Estimates, from a fitted model

For each compound: ML-estimated enthalpy of formation [eV/atom]; ML-estimated total thermal conductivity [W/(m K)]; ML-estimated atomic volume [Å³]
Sc0.4833Fe0.3866Mn0.0967Ga0.3333, -0.43, 8.0, 16.44
BH7K3Li, -0.37, 1.52, 13.90
SrCaN5P3O2, -1.63, 3.54, 12.43
BiMnNi2, -0.12, 15.2, 14.98
Ba3F8H18O8, -1.87, 1.18, 10.04
Al2Pt2Sr2Zr3, -0.73, 6.8, 23.2
Ir4Ru2Si25, -0.31, 8.5, 15.03
BeH8Mg3, -0.18, 6.4, 9.48
AlBr, -0.88, 2.38, 26.9
K2O13Sb8, -1.59, 1.78, 18.14
CoAs2.774P0.146, -0.26, 10.4, 16.97
F3GeRb, -2.59, 1.15, 19.55
H6O23P7SbZr3, -2.35, 2.42, 13.53
Ca11Ge2N10, -0.97, 3.02, 16.31
Er4O21V6, -3.01, 5.4, 13.12
O4Rb4Ti, -2.26, 0.94, 21.8